ML estimates for possibly hypothetical materials.

- a-Ge0.64Al0.36Ox: ML-r2SCAN+rVV10 (remark: a learned potential made the glass) mass density (ρ) 3.7 g/cm3